{"compound": "tetragonal Ti10OsSb5(310) surface", "space_group": "I422, tetragonal", "method": "ML-DFT (r2SCAN)", "work function [eV]": 3.96}
{"compound": "monoclinic Ru3As2(010) surface", "space_group": "P21/c, monoclinic", "method": "ML-r2SCAN+rVV10", "work function [eV]": 4.80}
{"compound": "tetragonal Sr4Sc2N(100) surface", "space_group": "I41/amd, tetragonal", "method": "ML-DFT (r2SCAN)", "work function [eV]": 2.67}
{"compound": "trigonal Hf4Hg3RhN2(0001) surface", "space_group": "P-3m1, trigonal", "method": "ML-DFT (r2SCAN)", "work function [eV]": 4.49}